SrLi6F8 (space group R-3) by ML-r2SCAN → polaron-renormalized electron effective mass 2.32 m_0
Li3TaTe3S (space group I4cm) by ML-r2SCAN+rVV10 and r2SCAN → polaron-renormalized electron effective mass 0.98 m_0
Cd4Se3S (space group R3m) by ML-r2SCAN → polaron-renormalized electron effective mass 0.116 m_0
Cs2RbAg3Bi2 (space group R-3m) by ML-r2SCAN+rVV10 and r2SCAN → polaron-renormalized electron effective mass 0.304 m_0
In2Se5 (space group I4/m) by ML-r2SCAN+rVV10 and r2SCAN → polaron-renormalized electron effective mass 0.228 m_0
SrLaNaSe2S (space group Cmcm) by ML-r2SCAN+rVV10 and r2SCAN → polaron-renormalized electron effective mass 1.10 m_0
Ca3In2Si3Se12 (space group Ia-3d) by ML-r2SCAN → polaron-renormalized electron effective mass 0.343 m_0
YGa3SiSe8 (space group F-43m) by ML-r2SCAN+rVV10 and r2SCAN → polaron-renormalized electron effective mass 0.204 m_0
Ni2Ta2O7 (space group Fd-3m) by ML-r2SCAN → polaron-renormalized electron effective mass 1.59 m_0
Ra3(BO3)P (space group Pmn21) by ML-r2SCAN → polaron-renormalized electron effective mass 0.76 m_0
NaCdAsO4 (space group Pnma) by ML-r2SCAN → polaron-renormalized electron effective mass 0.53 m_0
Sr5Ag2O8 (space group I4/mmm) by ML-r2SCAN → polaron-renormalized electron effective mass 1.04 m_0
CsLaO2 (space group I-4m2) by ML-r2SCAN → polaron-renormalized electron effective mass 0.89 m_0
NdCoO3 (space group Pnma) by ML-r2SCAN → polaron-renormalized electron effective mass 1.83 m_0
CaMgTe2 (space group P-3m1) by ML-r2SCAN+rVV10 and r2SCAN → polaron-renormalized electron effective mass 0.48 m_0
BaSrB8O14 (space group Pbca) by ML-r2SCAN → polaron-renormalized electron effective mass 1.08 m_0
AgIn(TeO4)2 (space group C2/m) by ML-r2SCAN → polaron-renormalized electron effective mass 0.48 m_0
K4BRhO4F2 (space group Cmcm) by ML-r2SCAN → polaron-renormalized electron effective mass 9.5 m_0
KPrS4 (space group P4/nbm) by ML-r2SCAN+rVV10 and r2SCAN → polaron-renormalized electron effective mass 1.01 m_0
CaGdCuS3 (space group R-3) by ML-r2SCAN → polaron-renormalized electron effective mass 1.06 m_0
BiIn2GaSe6 (space group P21/m) by ML-r2SCAN+rVV10 and r2SCAN → polaron-renormalized electron effective mass 0.394 m_0
K3Sm(BO3)2 (space group Pnma) by ML-r2SCAN → polaron-renormalized electron effective mass 1.20 m_0
(H3O)NO3 (space group R-3) by ML-r2SCAN → polaron-renormalized electron effective mass 14.0 m_0
GaPO4 (space group P2/c) by ML-r2SCAN → polaron-renormalized electron effective mass 0.79 m_0
SrLa2Te4 (space group Pnma) by ML-r2SCAN+rVV10 and r2SCAN → polaron-renormalized electron effective mass 0.73 m_0
Ba2La2Si4O13 (space group P-1) by ML-r2SCAN → polaron-renormalized electron effective mass 12.0 m_0
KHoS2 (space group R-3m) by ML-r2SCAN+rVV10 and r2SCAN → polaron-renormalized electron effective mass 0.79 m_0
K2Er2B2TeO10 (space group P21/c) by ML-r2SCAN → polaron-renormalized electron effective mass 1.28 m_0
Ba3SeS2 (space group P-3m1) by ML-r2SCAN+rVV10 and r2SCAN → polaron-renormalized electron effective mass 0.69 m_0
AcO2 (space group C2/m) by ML-r2SCAN → polaron-renormalized electron effective mass 1.49 m_0
ZnAlAsO (space group P63mc) by ML-r2SCAN → polaron-renormalized electron effective mass 0.203 m_0
Tl5Se2Br (space group I4/mcm) by ML-r2SCAN+rVV10 and r2SCAN → polaron-renormalized electron effective mass 0.278 m_0